Ag2Ni2CuV2Al [P4mm] was studied in ML-r2SCAN (remark: probably metallic, and in good metals electrons carry most of the heat), where its theoretical minimum κ_L equals 0.99 W m-1 K-1. NaMnF5 [P-1] was studied in ML-r2SCAN+U, where its theoretical minimum κ_L equals 0.88 W m-1 K-1. FeSi-type GaPt was studied in ML-r2SCAN (remark: probably metallic, and in good metals electrons carry most of the heat), where its theoretical minimum κ_L equals 0.768 W m-1 K-1. PdAg6Ba4S7 [Pnma] was studied in ML-r2SCAN, where its theoretical minimum κ_L equals 0.520 W m-1 K-1. Within ML-r2SCAN, Cu2RhNb3 [Cmmm] (remark: probably metallic, and in good metals electrons carry most of the heat) is found to have a theoretical minimum κ_L of 0.93 W m-1 K-1. HgBi2F12 [P-1] was studied in ML-r2SCAN, where its theoretical minimum κ_L equals 0.458 W m-1 K-1. Within ML-r2SCAN+U, Nb2TaCsO7 [P21] is found to have a theoretical minimum κ_L of 0.90 W m-1 K-1. In2Zr3V [Cmcm] was studied in ML-r2SCAN (remark: probably metallic, and in good metals electrons carry most of the heat), where its theoretical minimum κ_L equals 0.692 W m-1 K-1. Within ML-r2SCAN, Ir6ZnGa4Al [P4mm] (remark: probably metallic, and in good metals electrons carry most of the heat) is found to have a theoretical minimum κ_L of 0.97 W m-1 K-1. V3Ta9C8 [P-3] was studied in ML-r2SCAN (remark: probably metallic, and in good metals electrons carry most of the heat), where its theoretical minimum κ_L equals 1.41 W m-1 K-1. Bi3La6S14 [P3] was studied in ML-r2SCAN, where its theoretical minimum κ_L equals 0.537 W m-1 K-1. C3H3CsN2O3Se [P21/c] was studied in ML-r2SCAN+rVV10, where its theoretical minimum κ_L equals 0.609 W m-1 K-1.